Every entry in this file is a machine-learned estimate of what the listed functional would return, not a calculated or measured result. Some random noise has been added.

For reference, the ML-HSE06 neutral-pair binding energy for an extra Co atom between lattice sites and interstitial N on neighbouring sites in rutile TiO2 is 3.6 eV.
Using ML-r2SCAN, we find that the segregation energy for P occupying one Si site at the interface between Ni3B and SiGe(110) (remark: an idealized interface) is -0.75 eV.
For the N_i defect adjacent to a single Al interstitial in germanium, the ML-HSE06 neutral-state binding energy is 2.7 eV.
In ML-r2SCAN, the segregation energy (energy change on moving the dopant from inside the semiconductor to its most stable interface site) associated with one S atom in an interstitial position in the interfacial region of Zn (hcp)/Si(001) (remark: an idealized interface) is -2.4 eV.
Note that the ML-HSE06 pairing energy (isolated neutral defects minus neutral pair, positive if bound) for a complex of interstitial N and the Ni-on-Si substitution at nearest-neighbour separation in silicon is 1.3 eV.
Property: segregation energy (negative when the best interface site is more stable than a site inside the semiconductor); system: the ErSi/Si(110) heterointerface hosting Ta at an interstitial site (remark: an idealized interface); ML-r2SCAN value: -1.6 eV.
Turning to the nearest-neighbour configuration of one B atom in an interstitial position and the Sc_Ge substitutional defect in SiGe, ordered as zinc blende (the real alloy is random), the ML-HSE06 neutral-pair binding energy (positive when the pair is more stable than its separate neutral parts) amounts to 4.2 eV.
In this work, the interstitial trapping energy (energy before capture minus energy after, neutral charge states throughout) for Ge containing the Nb_i defect attached to a vacancy with three Si on neighbouring lattice sites at the ML-HSE06 level is 3.4 eV.
The entry for Li occupying one Ga site with the Al_Ga substitutional defect as its nearest neighbour in β-Ga2O3 records the ML-HSE06 association energy (energy released on pairing, with all species neutral) as 0.67 eV.
The value we adopt for the ML-HSE06 neutral-pair binding energy (positive when the pair is more stable than its separate neutral parts) of the nearest-neighbour configuration of Hf occupying one Si site and the Pt interstitial in SiGe is 1.2 eV.
Method: ML-r2SCAN+rVV10; property: interfacial work of separation (both surfaces relaxed, impurity retained by the one that binds it more strongly); structure: the Ca(111)/aluminium diboride-type ScB2(10-11) stack with an amount of F equivalent to 1.22 ML between the layers (remark: this method has passed no lab check, and failed one on pairs that react); value: 1.7 J/m².
Going by ML-r2SCAN, the segregation energy (dopant energy at the best interface site minus that inside the semiconductor) for IrGa on Si(111) with a single In atom replacing Si at the interface (remark: an idealized interface) should be -1.4 eV.
Density functional theory with ML-r2SCAN puts the segregation energy per dopant atom for the Sn_Si substitutional defect at the junction of Sc3In (relaxed from COD 2310365) and Si(110) (remark: an idealized interface) at -0.4 eV.
For the work of separation (relaxed, with the impurity staying on whichever surface gives the lower energy) of Pd(001) deposited over S at an areal density of 10.6 nm^-2 on Y2SiO5(-111) (X2 oxyorthosilicate structure) (remark: not checked against measurements), ML-r2SCAN yields 0.2 J/m².
ML-HSE06 predicts the pair binding strength (energy by which the neutral pair lies below its separate neutral constituents) for the Cr-on-N substitution and the V_N defect side by side in Si2N2O (Cmc21) to be 1.66 eV.
The predicted binding energy (neutral pair relative to its separate neutral parts, positive if bound) for InGaZnO4 (P2/m) with the Ga vacancy sitting right next to Zr at a site normally held by In, using ML-HSE06, is about 2.82 eV.
